Estimates only: a machine-learned model predicted what each named method would give, and no value below is a calculation or measurement. Some random noise has been added.

Method: ML-predicted HSE06; property: pair binding energy for neutral defects (isolated defects minus complex); structure: the complex formed by a Co-on-Sn substitution and a C-on-Sn substitution in α-SnO; value: about 0.1 eV.
We report the ML-predicted r2SCAN work of separation for the Zr(0001)/AlF3(11-20) interface after the addition of manganese impurities at 5.8e14 cm⁻² (remark: not checked against measurements) as about 0.55 J/m2.
For the Nb_i defect at the boundary between SiGe(110) and a film of TaSi2 (remark: an idealized interface), the bulk-to-interface segregation energy expected from ML-predicted r2SCAN is -3.2 eV.
For reference, the ML-predicted r2SCAN relaxed separation work for Pt(001) in contact with La2SiO5(100) across an interface containing oxygen at a dose of 6.7e14 cm^-2 (remark: not checked against measurements) is 0.70 J/m2.
Within the ML-predicted r2SCAN approximation, the segregation energy (energy change on moving the dopant from inside the semiconductor to its most stable interface site) for an interstitial chlorine atom at the interface that Ge(001) forms with Re (remark: an idealized interface) takes the value -3.3 eV.
The ML-predicted r2SCAN value of the interface segregation energy for germanium on the Si sublattice at the boundary between Si(110) and a film of ScGe (CrB type) (remark: an idealized interface) is -0.1 eV.
The ML-predicted r2SCAN+rVV10 result for the work of adhesion (energy per area to part the interface into relaxed surfaces, leaving the impurity where the energy is lower) of Mo(110) bonded to baddeleyite-type HfO2(111) with 2.1 atoms/nm² of fluorine in between (remark: this method failed a lab check: a work of adhesion's change between two substrates) is about 1.5 J/m2.
We consider the Se-Ni pair (Se_O–Ni_i) in hafnon (hafnium orthosilicate), for which the ML-predicted HSE06 binding energy of the complex (neutral defects, positive = bound) is 0.6 eV.
Based on ML-predicted r2SCAN, the work of separation (relaxed separated slabs minus the joined interface, per unit area, with the impurity on its preferred side) for CuAu(101) on TaC(001) with 10.1 sulfur atoms per square nanometre trapped beneath the film (remark: not checked against measurements) is estimated at 0.74 J/m2.
Within the ML-predicted HSE06 approximation, the association energy for neutral pair from neutral constituents (positive if bound) for a Hf interstitial complexed with a substitutional P impurity in Ge takes the value about 0.62 eV.
The value we adopt for the ML-predicted r2SCAN film-substrate work of separation (including relaxation, with the impurity remaining on the surface where it is more stable) of a film of Sn(100) on HfSi2(111) with sulfur at a dose of 3.5e14 cm^-2 at the interface (remark: not checked against measurements) is 0.4 J/m2.
The entry for NiAl(110) deposited over a sheet density of 1.4e15 fluorine atoms per cm² on VSi-terminated V3Si(001) (remark: this method has passed no lab check, and failed one on pairs that react) records the ML-predicted r2SCAN+rVV10 work of separation (relaxed, with the impurity staying on whichever surface gives the lower energy) as 0.95 J/m2.
With exchange and correlation described by ML-predicted HSE06, the E_b for neutral pair from neutral constituents (> 0 is attractive) for the Ta-Se pair (TaAl–SeO) in θ-Al2O3 is -0.64 eV.
Applied to Cl on Ge's site next to interstitial vanadium in diamond-cubic Ge (Fd-3m), ML-predicted HSE06 gives the binding energy (positive if they attract) (between neutral defects) as 2.3 eV.
